ML estimates for known or invented materials (not first-principles results):

| Crystal | Symmetry | Case | Theory | Remark | Result |
|---|---|---|---|---|---|
| C6H16MgO8 | P2_1/c | - | ML-hybrid DFT (HSE06) | - | predicted energy band gap 7.09 eV |
| Cu2SiS3 | Cmc2_1 | - | ML-DFT (r2SCAN) | - | direction-averaged coefficient of linear thermal expansion (CLTE) at 300 K 10.6 ppm/°C |
| Mg12Ni6Sb3P | Immm | - | ML-DFT (r2SCAN) | - | shear modulus 35.4 GPa |
| K(110) on Ta3N5(110) (pseudobrookite structure) | - | - | ML-r2SCAN+rVV10 with HSE06 band edges | - | φBn -0.06 eV |
| ruthenium dioxide (110) contact to single-layer phosphorene | - | - | ML-r2SCAN+rVV10 with HSE06 band edges | this method failed a lab check | φBn 0.35 eV |
| graphite contact to single-layer molybdenum disulfide | - | - | ML-r2SCAN+rVV10 | - | work of separation without relaxation 0.34 J m⁻² |
| GaNdGe2O7 | P2_1/c | - | ML-hybrid DFT (HSE06) | 4f levels left out | predicted energy band gap 5.01 eV |
| Co3AgO6 | Cmcm | (001)-oriented surface | ML-DFT (r2SCAN) | - | WF 4.62 eV |
| bcc aluminum | - | isolated Cu solute atom | ML-DFT (r2SCAN) | - | impurity solution energy relative to its pure element -0.09 eV |
| Zr4RhZn3 | P4/mmm | - | ML-DFT (r2SCAN) | - | room-temperature resistivity 67 μΩ·cm |
| Ti2Pd3 on AlN(0001) | - | - | ML-DFT (r2SCAN) | - | interfacial energy 1.93 J m⁻² |
| Rb2CrO7S | P3m1 | - | ML-DFT (r2SCAN) | - | electron band mass 18.2 m_0 |
| UY2N4 | Pbam | - | ML-DFT (r2SCAN) | - | hole effective mass 1.68 m_0 |
| In4CoMg | I4/mcm | - | ML-DFT (r2SCAN) | - | Drude plasma energy ħΩ_p 3.36 eV |
| amorphous Si77Al18Fe5 oxide | - | - | ML-r2SCAN with HSE06's shift | a learned potential made the glass; this method failed a lab check | predicted Eg (Tauc) 5.42 eV |
| Cu3La4Si3HI | P3m1 | - | ML-DFT-PBEsol | - | formation energy from the elements -0.71 eV per atom |
| ZnCs2H2F2 | I4/mmm | - | ML-DFT (r2SCAN) | - | hole effective mass 1.23 m_0 |
| lithium selenide (Li2Se) | Fm-3m | - | ML-DFT (r2SCAN) | - | electron band mass 0.38 m_0 |
| HfFeSbO6 | P4_2nm | - | ML-hybrid DFT (HSE06) | - | ε_inf 4.45 |
| ZnPt9Mn2 | P4/mmm | - | ML-DFT (r2SCAN) | - | bulk modulus B0 229 GPa |
| cobalt(10-10) contact to single-layer lead iodide | - | - | ML-r2SCAN+rVV10 with HSE06 band edges | this method failed a lab check | φBn -0.10 eV |
| Ba0.5Ca0.5Hf0.25Sn0.75O3/lanthanum scandate heterostructure, strained to Ba0.5Sr0.5TiO3 (001) | - | - | an ML model of a dielectric-dependent hybrid+SOC | this method failed a lab check | conduction-band offset (LaScO3 minus Ba0.5Ca0.5Hf0.25Sn0.75O3) 1.73 eV |
| ScCa4Sr8Ba4AsS16 | I4/m | neutral S vacancy (V_S), S-rich | ML-r2SCAN+rVV10 | - | formation energy 5.21 eV |
| Au2Ru2Ag4Ta6C | Cm | - | ML-DFT (r2SCAN) | - | shear modulus 65 GPa |